Q: What does ML-r2SCAN+rVV10 give for fcc Pt(110) deposited on rhombohedral CaPtF6(11-20) (remark: this method failed a lab check)?
A: The work of separation is 0.8 J/m².

Task: estimate the ML-r2SCAN+rVV10 result for P2/c InNbO4(110) on Fm-3m KBr(100) (remark: this method failed a lab check).
Answer: work of separation 0.4 J/m²

Q: What does ML-r2SCAN+rVV10 give for tetragonal CuBSe2(110) deposited on tetragonal Ho(110) (remark: this method failed a lab check)?
A: The work of separation is 2.5 J/m².

Q: What does ML-r2SCAN+rVV10 give for P-62m Pt2Ge(10-10) on R-3m RbSmS2(10-14) (remark: this method failed a lab check)?
A: The work of separation is 1.2 J/m².

Task: estimate the ML-r2SCAN+rVV10 result for rhombohedral AlF3(10-11) deposited on trigonal La2O3(0001) (remark: this method failed a lab check).
Answer: work of separation 1.4 J/m²

Task: estimate the ML-r2SCAN+rVV10 result for zinc-blende ZnTe(110) deposited on cubic NaF(100) (remark: this method failed a lab check).
Answer: work of separation 0.1 J/m²

Q: What does ML-r2SCAN+rVV10 give for Cmcm YGe(001) on P6/mmm TiB2(10-11) (remark: this method failed a lab check)?
A: The work of separation is 2.4 J/m².

Task: estimate the ML-r2SCAN+rVV10 result for trigonal MgBr2(0001) deposited on cubic CaS(100) (remark: this method failed a lab check).
Answer: work of separation 0.2 J/m²

Task: estimate the ML-r2SCAN+rVV10 result for Fm-3m Ir(110) on C2/m In2O3(100), fit 2 (remark: this method failed a lab check).
Answer: work of separation 1.8 J/m²

Task: estimate the ML-r2SCAN+rVV10 result for cubic SrMg(110) deposited on cubic La2Hf2O7(110) (remark: this method failed a lab check).
Answer: work of separation 0.8 J/m²

Task: estimate the ML-r2SCAN+rVV10 result for bcc Na(110) deposited on rhombohedral AgInO2(01-12) (remark: this method failed a lab check).
Answer: work of separation 1.3 J/m²

Q: What does ML-r2SCAN+rVV10 give for cubic Ta3Al2C(110) deposited on trigonal SrMg2N2(0001) (remark: this method failed a lab check)?
A: The work of separation is 2.2 J/m².

Task: estimate the ML-r2SCAN+rVV10 result for P21/m V2O5(001) on R-3 BaSnF6(01-12) (remark: this method failed a lab check).
Answer: work of separation 0.3 J/m²

Q: What does ML-r2SCAN+rVV10 give for antiperovskite K3AuO(100) deposited on orthorhombic Zr2Se(010) (remark: this method failed a lab check)?
A: The work of separation is 1.7 J/m².

Task: estimate the ML-r2SCAN+rVV10 result for cubic LaAlO3(110) deposited on tetragonal NbAs(001) (remark: this method failed a lab check).
Answer: work of separation 2.4 J/m²

Q: What does ML-r2SCAN+rVV10 give for tetragonal TiAl3(112) deposited on fcc Cu(110), fit 4 (remark: this method failed a lab check)?
A: The work of separation is 3.2 J/m².

Q: What does ML-r2SCAN+rVV10 give for I41/a SrAu2O4(110) on P6222 NbGe2(0001) (remark: this method failed a lab check)?
A: The work of separation is 3.6 J/m².

Task: estimate the ML-r2SCAN+rVV10 result for fergusonite GdNbO4(010) deposited on hexagonal TiB2(10-12), fit 3 (remark: this method failed a lab check).
Answer: work of separation 2.1 J/m²

Q: What does ML-r2SCAN+rVV10 give for tetragonal KGa3(112) deposited on tetragonal CuBSe2(101), fit 2 (remark: this method failed a lab check)?
A: The work of separation is 1.2 J/m².

Task: estimate the ML-r2SCAN+rVV10 result for monoclinic Lu2WO6(100) deposited on tetragonal CuGaS2(101) (remark: this method failed a lab check).
Answer: work of separation 1.0 J/m²

Q: What does ML-r2SCAN+rVV10 give for orthorhombic Mo2C(010) deposited on paraelectric BaAl2O4(0001) (remark: this method failed a lab check)?
A: The work of separation is 2.3 J/m².

Task: estimate the ML-r2SCAN+rVV10 result for 6H SiC(0001)B deposited on tetragonal HfSe2(101) (remark: this method failed a lab check).
Answer: work of separation 1.4 J/m²

Task: estimate the ML-r2SCAN+rVV10 result for fcc Au(111) deposited on tetragonal ZnF2(100) (remark: this method failed a lab check).
Answer: work of separation 0.4 J/m²

Task: estimate the ML-r2SCAN+rVV10 result for tetragonal Pd4Se(110) deposited on trigonal BaMg2P2(10-11) (remark: this method failed a lab check).
Answer: work of separation 2.2 J/m²